However they are worded, all statements below give machine-learned estimates of the named method's results, not calculations or measurements. Some random noise has been added.

In the estimated r2SCAN+rVV10 description of Cu(001) on Ta-ended TaB2(0001) (aluminium diboride structure) with 7.6e14 atoms/cm² of S between them (remark: this method has passed no lab check, and failed one on pairs that react), the relaxed separation energy per unit area is about 1.41 J/m².
If estimated r2SCAN is used for Al at a site normally held by Ge at the boundary between Ge(001) and a film of amorphous HfO2 (remark: an idealized interface; a learned potential made the glass), the resulting dopant segregation energy is -2.63 eV.
For a pair of adjacent defects in silicon comprising Al occupying one Si site and the Mo_Si substitutional defect, the defect-pair binding energy (all species neutral, positive for attraction) expected from estimated HSE06 is about 0.4 eV.
Note that the estimated r2SCAN+rVV10 impurity-modified work of separation for a film of Cr(110) on Ta-ended TaN(0001) (tungsten carbide structure) with an amount of B equivalent to 0.17 ML at the interface (remark: this method has passed no lab check, and failed one on pairs that react) is 5.3 J/m².
In estimated HSE06, the pair binding energy (neutral charge states, negative if unbound) associated with a single Fe interstitial paired with the Zr_Ga substitutional defect at nearest-neighbour distance in GaN (P63mc) is 0.90 eV.
System: the Ti2Pd3/Si(001) heterointerface hosting interstitial O (remark: an idealized interface); functional: estimated r2SCAN; interface segregation energy: -0.6 eV.
Evaluating the neutral-pair binding energy (positive when the pair is more stable than its separate neutral parts) for a complex of substitutional As on the Ga site and an extra H atom between lattice sites at nearest-neighbour separation in InGaZnO4 (P2/m) with estimated HSE06 gives 1.3 eV.
If estimated HSE06 is used for germanium containing an extra W atom between lattice sites attached to a monovacancy with two Bi substituted in its first shell, the resulting trapping energy (energy released when the neutral cluster binds one more neutral interstitial) is 2.1 eV.
The best-site segregation energy obtained with estimated r2SCAN for interstitial Li at the interface of Mo3Ge on Ge(110) (remark: an idealized interface) is about -0.6 eV.
The estimated HSE06 value of the neutral-pair binding energy for Cu at an interstitial site adjacent to interstitial vanadium in ZrSiO4 (I41/amd) is 0.1 eV.
For the defect-pair binding energy for a single Al interstitial directly beside one Se atom in place of a host O atom in GeO2 (P42/mnm) (remark: all defects neutral), the estimated HSE06 value is -0.21 eV.
Estimated HSE06 pair binding strength (energy by which the neutral pair lies below its separate neutral constituents) for the Pt_Zn substitutional defect and a single S atom replacing O on neighbouring sites in crystalline InGaZnO4, with Ga and Zn ordered in rows: about -0.2 eV.
The relaxed separation work that estimated r2SCAN+rVV10 assigns to Tl(0001) on ζ-Fe2N-type W2C(111) with N at 8.8 atoms per nm² between them (remark: this method has passed no lab check, and failed one on pairs that react) is about 1.1 J/m².
Based on estimated r2SCAN+rVV10, the relaxed separation energy per unit area for Cu(001) on B-ended TiB2(0001) (aluminium diboride structure) with Zr at 0.75 monolayer coverage trapped beneath the film (remark: this method has passed no lab check, and failed one on pairs that react) is estimated at 4.51 J/m².
For Mo2N(001) (anti-anatase structure) covered first with N at 6.7 atoms per nm² and then with Cu(001) (remark: not checked against measurements), the estimated r2SCAN relaxed work of adhesion is about 1.2 J/m².
For a single Ti interstitial where Ta2Co (relaxed from COD 1524529) meets Si(001) (remark: an idealized interface), estimated r2SCAN gives the segregation energy (best interface site versus semiconductor bulk, negative values favour pile-up) as about -1.9 eV.
Note that the estimated r2SCAN+rVV10 separation energy per unit area (after relaxation, impurity kept on the side that minimizes the energy) for a film of Ag(111) on Ti-ended Ti2SC(0001) (211 MAX structure) with 3.2 atoms/nm² of C at the interface (remark: this method has passed no lab check, and failed one on pairs that react) is 2.6 J/m².
At the estimated HSE06 level, the neutral-state binding energy for one Cr atom in place of a host Ga atom in the first coordination shell of Bi substituting for O in β-Ga2O3 is -0.1 eV.
